None of the values below was calculated or measured; each is a machine-learned estimate of what the named method would yield. Some random noise has been added.

Using ML-r2SCAN, we find that the bulk-to-interface transfer energy (dopant energy at the best interface site minus that in the semiconductor) for the W interstitial at the interface that Ge(111) forms with NiGe (MnP type) (remark: an idealized interface) is about -2.2 eV.
We report the ML-HSE06 attachment energy (one extra neutral interstitial joining a neutral cluster, positive if bound) for an interstitial Mn atom attached to a single Be4V defect in Ge as 2.3 eV.
The ML-r2SCAN data give the interfacial dopant segregation energy for P occupying one Si site at the Mo3Ga (relaxed from COD 4003990)/Si(111) interface (remark: an idealized interface) as -0.75 eV.
ML-HSE06 predicts the neutral binding energy (referenced to the two isolated neutral defects, positive if pairing is favoured) for the 1NN complex of S occupying one O site with Au at an interstitial site in Ga2O3 (C2/m) to be about -0.53 eV.
ML-HSE06 predicts the neutral complex binding energy for the S_i defect paired with a vacant La site at nearest-neighbour distance in rhombohedral LaAlO3 to be 4.5 eV.
In ML-HSE06, the pair binding energy (neutral charge states, negative if unbound) associated with an interstitial Ru atom next to Sb at a site normally held by Ge in SiGe, ordered as zinc blende (the real alloy is random) is about 0.4 eV.
